Properties predicted by machine learning for materials that may not exist (not simulated directly).

formula, symmetry, case, theory, lattice thermal conductivity κL for 100 nm grains [W m-1 K-1]
Ti6K2O13, C2/m, at 300 K, ML-r2SCAN, 2.99